| Crystal | Method | Remark | Young's modulus [GPa] |
|---|---|---|---|
| Co65Fe23B12 metallic glass | ML-DFT (r2SCAN) | a learned potential made the glass; the modulus is about 15% above a fully relaxed glass's | 164 |
| a-N25Co44B31 | ML-DFT (r2SCAN) | a learned potential made the glass; the modulus is about 15% above a fully relaxed glass's | 179 |